Values estimated by a neural network for known or invented materials:

[ML-r2SCAN+rVV10] a-Si0.88Al0.12O1.18N0.51 (remark: a learned potential made the glass): density = 2.60 g/cm³
[ML-r2SCAN+rVV10] C12H12N2OS in P21: electron effective mass = 5.7 m_e
[ML-r2SCAN+rVV10 with HSE06 band edges] GaIn3As4 in P-43m, In_i, growth conditions most conducive to defect formation (remark: further charges may be stable): formation energy with Fermi level in mid gap = 1.98 eV
[ML-r2SCAN and HSE06] ZrTlLiF6 in P-31c: electronic permittivity = 2.28